Machine-learning estimates, not calculations

We ran ML-predicted r2SCAN+rVV10 on Cmcm HfTe5(010)/Cmcm CrB(111) and found that its interfacial work of separation is 0.8 J/m^2.

We ran ML-predicted r2SCAN+rVV10 on R-3m PdCoO2(0001)/I4/mcm Ta5Si3(110) and found that its interfacial work of separation is 5.89 J/m^2.

We ran ML-predicted r2SCAN+rVV10 on Im-3m V(110)/Fm-3m Yb(110) and found that its interfacial work of separation is 2.04 J/m^2.

We ran ML-predicted r2SCAN+rVV10 on P4/mmm PdHg(101) on P2/c ZnWO4(010) (remark: this method failed a lab check: work of separation) and found that its interfacial work of separation is 0.57 J/m^2.

When Pnma ZrGe(001)/Fm-3m Ag(110) is calculated with ML-predicted r2SCAN+rVV10, the interfacial work of separation is 1.96 J/m^2.

When P63/mmc Mg(0001) on I4/mcm Zr2Ni(110) is calculated with ML-predicted r2SCAN+rVV10, the interfacial work of separation is 2.31 J/m^2.

We ran ML-predicted r2SCAN+rVV10 on R-3m PtCoO2(0001) on P21/m Nb2Se3(10-1) and found that its interfacial work of separation is 2.78 J/m^2.

We ran ML-predicted r2SCAN+rVV10 on R-3m Cs2O(10-14)/Fm-3m K2SiF6(110) and found that its interfacial work of separation is 0.38 J/m^2.

When P4mm BaTiO3(110) on Pnma LaCrO3(001) is calculated with ML-predicted r2SCAN+rVV10, the interfacial work of separation is 3.29 J/m^2.

When P6/mmm TiB2(10-11)/I41/amd Sn(100) is calculated with ML-predicted r2SCAN+rVV10, the interfacial work of separation is 1.83 J/m^2.

We ran ML-predicted r2SCAN+rVV10 on P63/mmc Hf2S(10-12)/P42/nmc Nb4O5(100) and found that its interfacial work of separation is 3.52 J/m^2.

We ran ML-predicted r2SCAN+rVV10 on P63/mmc Nb2AlC(0001) on Pm-3m ErMg(100) and found that its interfacial work of separation is 3.15 J/m^2.